Surrogate-model predictions.

Calculations on Ba4Ta6O13 (I4mm, #107) with ML-r²SCAN yield a ρ of 9.3 g/cc. With ML-r²SCAN, we obtain for K2ZnVTe2Se2 (Fmm2) a sum of IR intensities of 1057 km/mol.